Predictions of a model fitted to DFT for materials that may not exist (not first-principles results).

When BaK7AtI6Br2 (space group Cmc21) (temperature: 300) is calculated with ML-r2SCAN+rVV10, the direction-averaged phonon thermal conductivity of the isotopically pure crystal at 300 K from the Boltzmann transport equation with r2SCAN is 0.43 W m⁻¹ K⁻¹.
We ran ML-r2SCAN meta-GGA on Ac4BaP4S (space group I4/m) (at 300 K) and found that its lattice thermal conductivity without isotope scattering is 4.9 W m⁻¹ K⁻¹.
When Na2SHI (space group P21/m) is calculated with ML-r2SCAN+rVV10, the direction-averaged phonon thermal conductivity of the isotopically pure crystal at 300 K from the Boltzmann transport equation with r2SCAN is 0.85 W m⁻¹ K⁻¹.
When Sc3CrO6 (space group Pc) (at 300 K) is calculated with ML-r2SCAN+U, the lattice thermal conductivity without isotope scattering is 10.8 W m⁻¹ K⁻¹.
We ran ML-r2SCAN meta-GGA on SrBa2SeO6 (space group Fm-3m) (at 300 K) and found that its lattice thermal conductivity without isotope scattering is 3.5 W m⁻¹ K⁻¹.
When ScNdO3 (space group Pnma) (at 300 K) is calculated with ML-r2SCAN meta-GGA, the lattice thermal conductivity without isotope scattering is 5.1 W m⁻¹ K⁻¹.
We ran ML-r2SCAN meta-GGA on Zn2CdMgSe4 (space group I-4) (temperature: 300) and found that its direction-averaged phonon thermal conductivity of the isotopically pure crystal at 300 K from the Boltzmann transport equation with r2SCAN is 7.3 W m⁻¹ K⁻¹.
When YNiO5P (space group P-1) (at 300 K) is calculated with ML-r2SCAN+U, the lattice thermal conductivity without isotope scattering is 4.0 W m⁻¹ K⁻¹.
We ran ML-r2SCAN+U on FeGaScLaS6 (space group Pmc21) (at 300 K) and found that its lattice thermal conductivity without isotope scattering is 2.38 W m⁻¹ K⁻¹.
When lithium niobate (space group R3c) is calculated with ML-r2SCAN meta-GGA, the direction-averaged phonon thermal conductivity of the isotopically pure crystal at 300 K from the Boltzmann transport equation with r2SCAN is 5.0 W m⁻¹ K⁻¹.
We ran ML-r2SCAN+U on Mg2VCr8AsO23 (space group Cm) (at 300 K) and found that its lattice thermal conductivity without isotope scattering is 5.5 W m⁻¹ K⁻¹.
When Cr4V6Mg2Ca3O20 (space group P1) (at 300 K) is calculated with ML-r2SCAN+U, the lattice thermal conductivity without isotope scattering is 7.1 W m⁻¹ K⁻¹.